Estimates, from a fitted model

For each compound: ML-estimated Debye characteristic temperature [K]; ML-estimated melting point [K]; ML-estimated heat of formation [eV/atom]; ML-estimated Young's modulus [gigapascals]; ML-estimated average volume per atom [Å^3]
Sr<sub>3</sub>ScSi<sub>10</sub>Au<sub>4</sub> is 330 1359 -0.46 120 19.42
HfNb<sub>2</sub>Mo is 260 2269 -0.11 130 18.33
SrCu2As1.81Sb0.19 is 240 1268 -0.59 73 19.30
InPt2Sc is 210 1928 -0.9 100 17.19
Ru0.99Re0.01 is 550 2536 -0.01 480 13.60
VRhAs is 360 1543 -0.54 190 14.33
Zr2Cu0.21Ni0.79 is 220 1330 -0.34 67 18.70
Y<sub>2</sub>ReO<sub>4</sub> is 410 2066 -3.1 180 13.51
Sc5Fe2C7 is 640 2206 -0.57 270 11.10
orthorhombic ErMg<sub>3</sub>Rh (Cmmm) is 290 1106 -0.39 78 21.3
ZnBi<sub>2</sub>O<sub>4</sub> is 240 1150 -1.4 74 15.52
CeSnPt<sub>2</sub> is 200 1762 -1.0 110 21.0
PdVMn2Sb2 is 230 1196 -0.36 80 19.11
SrCu2As1.54Sb0.46 is 230 1235 -0.57 67 19.80
orthorhombic CsAuO<sub>2</sub> (Pmmm) is 150 1057 -0.9 31 23.2
CsCd<sub>4</sub>In<sub>5</sub>O<sub>12</sub> is 320 1692 -1.7 120 14.34
CaSbCuSe₃ is 220 1007 -0.9 53 24.1
rhombohedral K<sub>2</sub>Fe(SeO<sub>3</sub>)<sub>2</sub> (R-3m) is 320 972 -1.5 58 15.32
Nb<sub>3</sub>ZnSe<sub>6</sub> is 250 1548 -1.0 90 21.4
Zr<sub>3</sub>SiC<sub>2</sub> is 600 2744 -1.0 300 14.82
Eu2GaIN2 (P21/m) is 240 1448 -1.2 78 22.0
EuIr2Mo2C is 270 1983 -0.35 210 15.65
Fe<sub>3</sub>NiSi is 420 1360 -0.28 190 11.71
La<sub>3</sub>Fe<sub>4</sub>Sn<sub>13</sub> is 250 1156 -0.35 100 22.8